# Values estimated by a neural network for possibly hypothetical materials (not calculations)

Sc2B2Cl in P63/mmc by ML-DFT-r2SCAN => predicted Eg 0.00 eV
La3YZnTe7 in P63 by ML-r²SCAN+rVV10 => CBM effective mass 0.76 mₑ
CdZn3Se4 in P-43m, interstitial Cl by an ML model of the study of a defect (r²SCAN, against HSE06's band edges) (remark: further charges may be stable) => ΔEf of the defect at midgap under optimal growth conditions for its formation 2.47 eV
Y3Si5 in P-62m by ML-r²SCAN+rVV10 => rigidity modulus 63 GPa
Fr4H11C14NO3 in I4122 by ML-DFT-r2SCAN => predicted Eg 3.56 eV
Ir(001) coating on lithiophosphate-structured Li3PO4(010) by ML-r²SCAN+rVV10 with HSE06 band edges => n-type Schottky barrier height 4.58 eV
ZrO2 in Pbca, interstitial silver by an ML model of the study of a defect (r²SCAN, against HSE06's band edges) (remark: further charges may be stable) => ΔEf of the defect at midgap under optimal growth conditions for its formation 5.28 eV
Cs3Sr2PaTe6 in C2/m by ML-r²SCAN+rVV10 => effective mass of holes 1.99 mₑ
Pr2Ni5As4 (1 1 0) in C2/m by ML-DFT-r2SCAN => electron work function 3.85 eV
SrBi2Sb in P4/mmm by ML-r²SCAN+rVV10 => formation energy from the elements -0.50 eV/atom
BL Ta2CuS4 by ML-r²SCAN+rVV10 (remark: this method failed a lab check) => energy per unit area required to separate the layers 0.400 J/m^2
TiNi/In2AsP(110) by ML-r²SCAN with HSE06 band edges (remark: this method failed a lab check) => n-type Schottky barrier height -0.16 eV
Lu2HgSiO6 (0 1 -1) in P-1, from the bulk band edges by ML-DFT-r2SCAN => ionisation energy 6.67 eV
YCoO(AsO4) in P-1 by ML-HSE06, on the structure from r²SCAN+U => high-frequency dielectric constant ε∞ 3.53
Yb3Ge5/Si(110) by ML-DFT-r2SCAN => interfacial energy 0.60 J/m^2
SrZnIn4Sn2As8 in C2, (111) surface by ML-r²SCAN+rVV10 => specific surface energy 0.68 J/m^2
Sc2Zr3S5 in P-6m2 by ML-DFT-r2SCAN => ρ(300 K) 50 micro-ohm cm
LaYCrO6 in P4/nmm by ML-DFT-r2SCAN => CBM effective mass 3.7 mₑ
InF4 in P21/c by ML-r²SCAN+U+rVV10 => rigidity modulus 20.3 GPa
Ba3TaSb3O in Pnma by ML-r²SCAN+rVV10 => formation energy from the elements -1.49 eV/atom
ErSb12 (1 1 2) in I4/mmm by ML-DFT-r2SCAN => specific surface energy 0.30 J/m^2
amorphous Sr56Sc24Si13La7 oxynitride with 13% N by ML-DFT-r2SCAN (remark: a learned potential made the glass) => formation energy E_f -2.88 eV/atom
amorphous SiO2/HfO2 stack with a layer of radium oxide at a cation areal density of 3.6×10¹⁴ cm⁻² by ML-DFT-r2SCAN (remark: a learned potential made the glass; this method failed a lab check; the HfO2 is largely crystalline) => Vt shift -1.120 V
amorphous Hf0.7Ga0.3O1.85 on SiGe by ML-r²SCAN with hybrid band edges (remark: a learned potential made the glass; this method failed a lab check) => ΔEc (Hf0.7Ga0.3O1.85 relative to SiGe) 1.65 eV